# Learned estimates of DFT results for possibly hypothetical materials (not first-principles results)

When 48.1Ta2O5-26.7SiO2-25.2ZrO2 glass (mol%) is calculated with ML-r2SCAN with HSE06's shift (remark: a learned potential made the glass; this method failed a lab check), the estimated optical band gap E_g from the Tauc plot is 4.84 eV.